Surrogate-model predictions for real and hypothetical materials

ML-r2SCAN gives EuGe<sub>4</sub>Ir<sub>4</sub>Mn<sub>5</sub>Ti<sub>2</sub> in P-42m a bulk modulus of 144 GPa.
ML-r2SCAN predicts that RbMg3AlSn3O10(OH)2 in P1 has a bulk modulus of 72 GPa.
ML-r2SCAN gives Tm3Fe4Si3Ni3Ag3 in C2 a bulk modulus of 122 GPa.
ML-r2SCAN predicts that Cu<sub>8</sub>Pb<sub>15</sub>Pd<sub>6</sub>Sn<sub>6</sub> in P-31m has a bulk modulus of 71 GPa.
ML-r2SCAN gives Ti5V10Fe4Pd5Au8 in P3m1 a bulk modulus of 150 GPa.
ML-r2SCAN gives C<sub>4</sub>LaSe in P-42m a bulk modulus of 94 GPa.
ML-r2SCAN+U gives AsFeLiNaO<sub>5</sub> in P-1 a bulk modulus of 84 GPa.
ML-r2SCAN+D4 predicts that C2Br4 in P-1 has a bulk modulus of 10 GPa.
ML-r2SCAN gives In<sub>9</sub>Ru<sub>16</sub>Ta<sub>7</sub> in P4/mmm a bulk modulus of 216 GPa.
ML-r2SCAN+rVV10 predicts that LaNa<sub>3</sub>Sc<sub>18</sub>Se<sub>6</sub>Te<sub>24</sub> in Pnnm has a bulk modulus of 46 GPa.
ML-r2SCAN gives AlLa<sub>2</sub>Zn in Pmm2 a bulk modulus of 47 GPa.
ML-r2SCAN+rVV10 predicts that Si13S2 in P-4m2 has a bulk modulus of 66 GPa.
ML-r2SCAN+U predicts that LiO<sub>8</sub>S<sub>3</sub>Sc in P6<sub>3</sub>mc has a bulk modulus of 40 GPa.
ML-r2SCAN gives AcAu<sub>2</sub>Na in Fm-3m a bulk modulus of 51 GPa.
ML-r2SCAN predicts that shandite Ni<sub>3</sub>Pb<sub>2</sub>S<sub>2</sub> has a bulk modulus of 72 GPa.
ML-r2SCAN gives Ge<sub>4</sub>RuW<sub>3</sub>Y<sub>2</sub> in P-4m2 a bulk modulus of 161 GPa.